Machine-learning estimates, not calculations

Q: What does estimated r2SCAN+rVV10 give for Al(111)/YVO4(100) (remark: this method failed a lab check: a work of adhesion's change between two substrates)?
A: The W_sep is 0.9 J m-2.

Task: estimate the estimated r2SCAN+rVV10 result for tetragonal MoO2(100) deposited on hexagonal Dy(10-11).
Answer: W_sep 4 J m-2